1. amorphous Ge–B–Te–S (8 at.% Ge, 17 at.% B, 41 at.% Te and 34 at.% S): ML-r²SCAN+rVV10 (remark: a learned potential made the glass) density 3.99 g/cm³
2. amorphous B–C–Te (11 at.% B, 4 at.% C and 85 at.% Te): ML-r2SCAN meta-GGA (remark: a learned potential made the glass) density 5.40 g/cm³